Estimates, from a fitted model

Columns: ML-estimated E_g^dir [electron volts]; ML-estimated elastic modulus [GPa]; ML-estimated polycrystalline shear modulus [GPa]; ML-estimated thermal conductivity [W/(m K)]
Si0.82Sb0.18 | 1.1 114 46.7 14
Ti0.6Mg0.4N [Fm-3m] | 1.8 337 134 9
ICl5 (iodine pentachloride) | 3.2 13.5 5.2 0.73
Eu3AgGeSe7 | 1.4 60 23.2 0.8
InNb3S3N4 | 1.5 148 57 4.3
K2Mn1.8Zn1.2P4H4O12 | 5.2 61 24.3 1.6
PbNCl [R-3m] | 3.3 41.3 16.0 1.3
FeAu3S6 | 1.1 48.2 18.7 2.5